A fitted model's guesses for known or invented materials (not calculations).

[ML-r²SCAN and HSE06] Sc3GdO6 (No. 45): static dielectric constant = 17.4